## Ga₄CuNi₃Mo₂ (#115)
ML-DFT (r2SCAN) results
volume-specific absorption cross-section σ_abs/V of a small sphere in H₂O (400–700 nm): 13.8 μm²/μm³

## ordered Cs₀.₅Na₀.₅CoO₂ (#1)
ML-DFT (r2SCAN) results
single-crystal elastic constant C66: 18.6 GPa

## Cr₂P₃TeO₁₂ (#9)
ML-r²SCAN+U results
energy separation to the next valence band of the same spin: 0.042 eV

## ordered Zn₀.₅Hg₀.₅Te₀.₇₅S₀.₂₅ (#5)
ML-r²SCAN+rVV10 results
mass density: 6.87 g cm⁻³

## Zn₂PdSr₂ (#71)
ML-DFT (r2SCAN) results
interband ε2 at 1.5 eV: 15.2

## Li2AlBAsH5 (Imm2)
ML-r²SCAN shifted to the HSE06 gap results
direct absorption onset at α = 1 μm⁻¹: 4.08 eV

## MoSeS (#164), (0001) facet
ML-r²SCAN+rVV10 results
isotropic surface stress f (tensile positive): 0.05 N/m

## ZrRb₂As₂Se₆ (#147)
ML-r²SCAN+rVV10 shifted to the HSE06 gap results
static electronic birefringence: 0.46

## Ru (0001) on top of CoSi (001) (FeSi structure)
ML-r²SCAN+rVV10 results
interlayer distance at the interface: 1.93 angstrom

## ordered Rb₁.₅K₀.₅AgSb (#6)
ML-r²SCAN+rVV10 shifted to the HSE06 gap results
estimated absorption onset relative to the band gap: 0.368 eV

## TaNa₃O₄ (#62)
ML-hybrid DFT (HSE06) results
estimated direct band gap: 5.56 eV

## Mg5V15Ir16Au4 (Cm)
ML-DFT (r2SCAN) results
volume-specific absorption cross-section σ_abs/V of a small sphere in H₂O (400–700 nm): 8.78 μm²/μm³